Calculated results with some random noise added

1. ZnS (F-43m), chromium migration by the interstitial mechanism, zinc-blende, charge +1, unpaired electrons: 5: approximate HSE06 long-range migration barrier (in all three dimensions) 0.18 eV